Predictions of a model fitted to DFT for real and hypothetical materials.

Calculations on the (111) surface of YAuOTe (P4/nmm) with ML-r2SCAN+rVV10 yield an ionization potential of 4.2 eV.
Calculations on the (102) facet of CaMg3Se4 (#121) with ML-r2SCAN+rVV10 yield an ionization potential of 6.0 eV.
Calculations on the (0001) surface of Cs3Rb2Au5 (R-3m) with ML-DFT (r2SCAN) yield an ionization potential of 3.1 eV.
Calculations on the (001) facet of Bi2CaFr2O5 (#12) with ML-DFT (r2SCAN) yield an ionization potential of 3.4 eV.
Calculations on the (001) facet of GePdS3 (#12) with ML-r2SCAN+rVV10 yield an ionization potential of 6.3 eV.
With ML-r2SCAN+rVV10, we obtain for the (012) facet of ordered Sb2Te0.5S2.5 (#26) an ionization potential of 5.6 eV.
With ML-DFT (r2SCAN), we obtain for the (114) facet of BrLaO5Te2 (#139) an ionization potential of 6.2 eV.
With ML-DFT (r2SCAN), we obtain for the (010) surface of Sr9V4In3N3O19 (Pca21) an ionization potential of 4.1 eV.
Calculations on the (211) facet of cubic perovskite NbO3Rb with ML-DFT (r2SCAN) yield an ionization potential of 6.1 eV.
With ML-r2SCAN+rVV10, we obtain for the (001) surface of PtTeBr2 (P-1) an ionization potential of 6.6 eV.
With ML-DFT (r2SCAN), we obtain for the (001) facet of O4PbSn (#88) an ionization potential of 7.7 eV.
Calculations on the (001) facet of Cl7NaSe3Sr6 (#111) with ML-r2SCAN+rVV10 yield an ionization potential of 5.1 eV.
Calculations on the (010) facet of BeSb9 (#2) with ML-DFT (r2SCAN) yield an ionization potential of 4.5 eV.
With ML-DFT (r2SCAN), we obtain for the (111) surface of Co7RhO12 (C2/c) an ionization potential of 5.2 eV.
With ML-DFT (r2SCAN), we obtain for the (421) facet of AuCs2I5Mo (#123) an ionization potential of 5.0 eV.
Calculations on the (11-20) facet of F7MoNO (#160) with ML-r2SCAN+U yield an ionization potential of 9.7 eV.